Estimated by a model fitted to DFT

| Compound | Functional | Remark | Work of separation [J/m²] |
|---|---|---|---|
| Fm-3m Pt(100) on R-3m Sb(0001) | surrogate r2SCAN+rVV10 | - | 2.56 |
| film of Mo3Ga(110) on LaH2(110) | surrogate r2SCAN+rVV10 | - | 2.56 |
| P4/mmm CuAu(101) on Fm-3m NiO(100) | surrogate r2SCAN+rVV10 | this method failed a lab check: work of separation | 1.28 |
| Pm-3m VIr3(110) on P42/mnm SnO2(100) | surrogate r2SCAN+rVV10 | this method failed a lab check: work of separation | 2.49 |
| film of InP(110) on InTaO4(110) | surrogate r2SCAN+rVV10 | - | 0.8 |
| Fdd2 Y3Ge5(010) on P-6m2 TaN(10-10) | surrogate r2SCAN+rVV10 | - | 1.53 |
| film of Sn(101) on SnSe(111) (Cmcm) | surrogate r2SCAN+rVV10 | this method failed a lab check: work of separation | 0.59 |
| Fm-3m HfC(100) on Immm K2PtS2(001) | surrogate r2SCAN+rVV10 | this method failed a lab check: work of separation | 0.36 |
| film of SnO2(100) on SiO2(001) (I-42d) | surrogate r2SCAN+rVV10 | - | 1.54 |
| film of Lu(0001) on W2C(101) | surrogate r2SCAN+rVV10 | - | 4.58 |
| film of Bi3Se4(0001) on Ni2In3(0001) | surrogate r2SCAN+rVV10 | - | 0.6 |
| film of HoTl(111) on Al(100) | surrogate r2SCAN+rVV10 | - | 1.9 |
| P63/mmc Ti3SiC2(0001) on Ibam Ti6Ge5(110) | surrogate r2SCAN+rVV10 | - | 4.05 |
| film of TaRu(111) on NbPd3(112) | surrogate r2SCAN+rVV10 | - | 4.19 |
| film of MgAg(110) on MgGeP2(110) | surrogate r2SCAN+rVV10 | this method failed a lab check: work of separation | 1.27 |
| film of K2O(110) on SnSe(111) (Cmcm) | surrogate r2SCAN+rVV10 | - | 1.13 |
| P63/mmc Mo2GaC(0001) on I-42m Cu2WS4(001) | surrogate r2SCAN+rVV10 | this method failed a lab check: work of separation | 2.18 |
| film of hexagonal La(0001) on HfS2(0001) | surrogate r2SCAN+rVV10 | this method failed a lab check: work of separation | 2.05 |
| film of Ag(100) on CuRhO2(10-14) | surrogate r2SCAN+rVV10 | this method failed a lab check: work of separation | 1.7 |
| film of Nb5Se4(110) on NbSe3(001) | surrogate r2SCAN+rVV10 | - | 0.7 |
| film of tetragonal MoO2(100) on Na2PtO2(011) | surrogate r2SCAN+rVV10 | this method failed a lab check: work of separation | 0.99 |
| film of Nb3Au(111) on TiAl(101) | surrogate r2SCAN+rVV10 | - | 3.51 |
| film of YPd3(110) on Sr2SnS4(010) | surrogate r2SCAN+rVV10 | this method failed a lab check: work of separation | 1.28 |
| Pb(001) on Li2O(111) (antifluorite structure) | surrogate r2SCAN+rVV10 | this method failed a lab check: a work of adhesion's change between two substrates | 0.34 |